Values estimated by a neural network for known or invented materials.

When rhombohedral RbErO2 in R-3m (at 300 K) is calculated with ML-r²SCAN, the lattice thermal conductivity without isotope scattering is 8.8 W m-1 K-1.
We ran ML-r²SCAN on Sr7Li4MgTc4N16 in P312 and found that its lattice contribution to the thermal conductivity at 300 K (directional average, single isotope per element, r2SCAN + BTE) is 2.28 W m-1 K-1.
We ran ML-r²SCAN+U on triclinic Fe3In2O6 in P-1 (at 300 K) and found that its lattice thermal conductivity without isotope scattering is 5.0 W m-1 K-1.
When hexagonal SrSnS3 in P-6m2 (at 300 K) is calculated with ML-r²SCAN+rVV10, the lattice thermal conductivity without isotope scattering is 3.4 W m-1 K-1.
When tetragonal Pd2Pb5O8 in P42/mnm (at 300 K) is calculated with ML-r²SCAN, the lattice thermal conductivity without isotope scattering is 2.11 W m-1 K-1.
When MgAl2SiN4 in Pmn21 (temperature: 300) is calculated with ML-r²SCAN+rVV10, the lattice contribution to the thermal conductivity at 300 K (directional average, single isotope per element, r2SCAN + BTE) is 112 W m-1 K-1.
When Cs2PdC2 in P-3m1 is calculated with ML-r²SCAN, the lattice contribution to the thermal conductivity at 300 K (directional average, single isotope per element, r2SCAN + BTE) is 4.8 W m-1 K-1.
We ran ML-r²SCAN+rVV10 on rhombohedral NdClF2 in R-3m and found that its lattice contribution to the thermal conductivity at 300 K (directional average, single isotope per element, r2SCAN + BTE) is 2.95 W m-1 K-1.
We ran ML-r²SCAN+rVV10 on triclinic Rb2Ca3CuAsBr2Cl6 in P-1 and found that its lattice contribution to the thermal conductivity at 300 K (directional average, single isotope per element, r2SCAN + BTE) is 0.60 W m-1 K-1.
When CaBi2O4 in C2/m is calculated with ML-r²SCAN+rVV10, the lattice contribution to the thermal conductivity at 300 K (directional average, single isotope per element, r2SCAN + BTE) is 4.2 W m-1 K-1.
We ran ML-r²SCAN on tetragonal ordered ZnTe0.5Se0.5 in I-42d (at 300 K) and found that its lattice thermal conductivity without isotope scattering is 12.7 W m-1 K-1.
We ran ML-r²SCAN on monoclinic Ba2SiO2Se2 in P21/m (at 300 K) and found that its lattice thermal conductivity without isotope scattering is 1.64 W m-1 K-1.
We ran ML-r²SCAN+U on FrMgFeF6 in Imma (at 300 K) and found that its lattice thermal conductivity without isotope scattering is 1.64 W m-1 K-1.
When NiC2N4H2 in Pnnm (at 300 K) is calculated with ML-r²SCAN, the lattice thermal conductivity without isotope scattering is 5.7 W m-1 K-1.
When rhombohedral MgSnO3 in R-3 is calculated with ML-r²SCAN+rVV10, the lattice contribution to the thermal conductivity at 300 K (directional average, single isotope per element, r2SCAN + BTE) is 14.8 W m-1 K-1.
When cubic Sr6ZrSe8 in Fm-3m (at 300 K) is calculated with ML-r²SCAN+rVV10, the lattice thermal conductivity without isotope scattering is 3.6 W m-1 K-1.